Within ML-r2SCAN, monoclinic Ba4PdIn(100) [P21/m] is found to have a workfunction of 2.28 eV.
Within ML-r2SCAN, tetragonal Hf2NbRu5B2 [P4/mbm] is found to have a modulus of rigidity (G) of 144 GPa.
the H-terminated diamond(111)–PdSb interface was studied in ML-r2SCAN, where its interfacial energy equals -0.32 J/m^2.
a NiAl(110) contact to 1L-MoS2 was studied in ML-r2SCAN+rVV10, where its unrelaxed work of separation W_sep equals 0.82 J/m^2.